InGaAs (In fraction 0.375)/In0.25Al0.75As0.3125Sb0.6875 heterostructure grown on GaAs(001)
functional: ML-HSE06 with spin–orbit coupling
remark: this method failed a lab check
hole barrier from the first layer into the second: -0.51 eV